Estimates from a network trained on simulations (not first-principles results):

formula; symmetry; method; dE_g/dP [meV/GPa]
SrV3S6O24; P1, #1; ML-r2SCAN+U; 7
LiNbMoO6; P-31c; ML-DFT (r2SCAN); 1
Zr7O11N2; P1; ML-DFT (r2SCAN); 4
Cd5As3O12Cl; P63/m, #176; ML-DFT (r2SCAN); 36
SnV3ScS2O17; Cm, #8; ML-DFT (r2SCAN); 30
Sr2BaAs2; P21212, #18; ML-r2SCAN+rVV10; -12
InSrH5; Pnma, #62; ML-DFT (r2SCAN); -5
InBa2SbS5; Cmc21, #36; ML-r2SCAN+rVV10; -8
Au2CaF8; P21/c, #14; ML-DFT (r2SCAN); -24
Co2CaO4; Pbcm, #57; ML-r2SCAN+U; 8
SrPd2F8; I422; ML-DFT (r2SCAN); -2
YH14C15IO3; P21/c; ML-r2SCAN+rVV10; -70